According to ML-r2SCAN, the (112) surface of Lu2IBr5 (space group P4322) has a VBM depth below vacuum of 6.93 eV.

According to ML-r2SCAN, La3AlCu4Ir7 (space group C2/m) has a heat of formation of -0.52 eV per atom.